Surrogate-model predictions

estimated r2SCAN+rVV10 gives the K(110) [Im-3m]/Bi4Si3O12(110) [I-43d] interface (remark: this method failed a lab check: work of separation) a separation work of 1.32 J/m².
estimated r2SCAN+rVV10 gives the NbAu2(11-20) [P6/mmm]/Sr2Ru3O10(10-1) [C2/m] interface a separation work of 2.86 J/m².
estimated r2SCAN+rVV10 predicts that the GaN(110) [F-43m]/SrZnO2(001) [Pnma] interface has a separation work of 2 J/m².
estimated r2SCAN+rVV10 predicts that the Co2Si(001) [Pnma]/GeO2(10-11) [P3_121] interface (remark: this method failed a lab check: work of separation) has a separation work of 2.14 J/m².